Approximate values from a learned model for real and hypothetical materials (not calculations):

Compound; Symmetry; System; Method; Remark; Result
CaGeTe3S2; No. 8; at 300 K; ML-r2SCAN+rVV10; -; phonon thermal conductivity of the isotopically pure crystal 1.10 W/m-K
(110) Ta6Zn16Ga7 surface; No. 225; -; ML-r²SCAN; -; E_ad of C using r²SCAN 1.29 eV
CuMgO2; No. 146; -; ML-r²SCAN; -; E_form -1.76 eV atom⁻¹
BaAgCr2O8; P-1; -; ML-r²SCAN; -; elastic shear modulus 21.1 GPa
orthorhombic disilicon dinitride oxide (010) on a tetragonal cadmium germanium arsenide (101) substrate; -; -; ML-r2SCAN+rVV10; this method failed a lab check; W_sep 1.16 J/m^2
KY(NH2)4; No. 15; -; ML-r²SCAN; -; Tr(κ_L)/3 of the isotopically pure material at 300 K (BTE, r2SCAN functional) 1.76 W/m-K
CuGa2O3(OH); No. 9; -; ML-r²SCAN; -; electron band mass 0.41 mₑ
Mg0.9375Zn0.0625S/Al0.25In0.75P heterojunction, pseudomorphic on GaAs(001); -; -; ML-HSE06 + spin-orbit coupling; this method failed a lab check; conduction band offset (In0.75Al0.25P relative to Zn0.0625Mg0.9375S) -0.35 eV
Hf3Mg6Ti27N20; P3m1; (10-12) surface; ML-r²SCAN; -; γ_surf 1.94 J/m^2
Y3ScO6; Cmc21; Ni on Sc's site; ML-HSE; further charges may be stable; (0/-) acceptor level above the valence band 1.64 eV
interface between bismuth(0001) and ilmenite-structured magnesium titanate (0001); -; -; ML-r2SCAN+rVV10 with HSE06 band edges; -; φ_Bn 2.55 eV
Au2Ga2Sb; No. 164; -; ML-r²SCAN; -; bulk modulus B 83 GPa
barium hexafluoroplatinate; No. 166; -; ML-r²SCAN; -; hole effective mass m_h* 6.2 mₑ
PbSeS; Cm; -; ML-r²SCAN; -; estimated bandgap 0.61 eV
rhenium monosilicide/β-Ga2O3(-201); -; -; ML-r²SCAN; -; specific interfacial energy -0.22 J/m^2
Cu(111) on Al-ended Ta2AlC(0001) (211 MAX structure); -; -; ML-r2SCAN+rVV10; this method failed a lab check; W_sep 3.60 J/m^2